Values estimated by a neural network for materials that may not exist

We ran ML-r2SCAN with HSE06 band edges on Hf2Ga3 on ZnTe(110) (remark: this method failed a lab check) and found that its Schottky barrier height for holes is 0.9 eV.
When ScNi on CdS(0001) is calculated with ML-r2SCAN with HSE06 band edges (remark: this method failed a lab check), the Schottky barrier height for holes is 2.5 eV.
When the interface between TaSi₂ and GaN(0001) is calculated with ML-r2SCAN with HSE06 band edges (remark: this method failed a lab check), the Schottky barrier height for holes is 2.4 eV.
We ran ML-r2SCAN with HSE06 band edges on the interface between TiNi₂Ga and c-BN(110) (remark: this method failed a lab check) and found that its Schottky barrier height for holes is 2.9 eV.
When the interface between Ni₃Sb and AlN(101̄0) is calculated with ML-r2SCAN with HSE06 band edges (remark: this method failed a lab check), the Schottky barrier height for holes is 2.7 eV.
When Ta2Ni on SiGe(001) is calculated with ML-r2SCAN with HSE06 band edges (remark: this method failed a lab check), the Schottky barrier height for holes is 0.4 eV.
We ran ML-r2SCAN with HSE06 band edges on the interface between PtSb and c-BN(001) (remark: this method failed a lab check) and found that its Schottky barrier height for holes is 2.5 eV.
When the interface between VPd₂ and O-terminated diamond(001) is calculated with ML-r2SCAN with HSE06 band edges (remark: this method failed a lab check), the Schottky barrier height for holes is 2.2 eV.
When Ca3Au on Si(001) is calculated with ML-r2SCAN with HSE06 band edges (remark: this method failed a lab check), the Schottky barrier height for holes is 1.0 eV.
We ran ML-r2SCAN with HSE06 band edges on the interface between VNi₂Ga and CdSe(0001̄) (remark: this method failed a lab check) and found that its Schottky barrier height for holes is 1.4 eV.
When the interface between TaAl₃ and ZnSe(110) is calculated with ML-r2SCAN with HSE06 band edges (remark: this method failed a lab check), the Schottky barrier height for holes is 1.7 eV.
We ran ML-r2SCAN with HSE06 band edges on the interface between TaS₂ and InAlP₂(001) (remark: this method failed a lab check) and found that its Schottky barrier height for holes is 1.0 eV.